These calculated values have been blurred a little, so none is exact

At the approximate HSE06 level, the (Al_{Hf} + Y_{Hf}) complex in o-HfO2 (space group Pca2_1) (remark: the host may rearrange around Al_Hf–Y_Hf(+1); the host may rearrange around Al_Hf(+1)) shows a binding energy (positive if they attract) (Al_Hf(+1) + Y_Hf(0) → Al_Hf–Y_Hf(+1)) of 1.83 eV.